crystal, space group, system, theory, remark, result
1L MoTe2 in contact with Ag (110), -, -, ML-r2SCAN+rVV10 with HSE06 band edges, this method failed a lab check, electron barrier 0.40 eV
CaBPO5, "P3121, trigonal", -, ML-HSE06, -, formation energy -2.77 eV per atom
In0.1875Ga0.8125P/Si heterostructure on AlAs(001), -, -, ML-HSE06 + SOC, this method failed a lab check, electron barrier from the first layer into the second -0.75 eV
KHClF(121) surface, "Ima2, orthorhombic", -, ML-r2SCAN+rVV10, -, surface energy 0.26 J/m²
CaSiAs2S6, P-1, -, ML-r2SCAN+rVV10, -, mean lattice thermal conductivity with one isotope of each element at 300 K by the Boltzmann equation in r2SCAN 1.12 W/(m K)
amorphous In44Hf37Ge12Si7 oxide, -, -, ML-r²SCAN, a learned potential made the glass, static dielectric constant 15.2
ordered TlSn0.25Ge1.75Se2, "Cmmm, orthorhombic", -, ML-r²SCAN, -, shear modulus 16.2 GPa
Ba3Ga3SbSi2O14, "P321, trigonal", In_i defect, "an ML model of the study of a defect (r2SCAN, against HSE06's band edges, with one trapped carrier's self-interaction removed)", further charges may be stable, "defect's formation energy in mid-gap, under the growth that favours it 2.74 eV"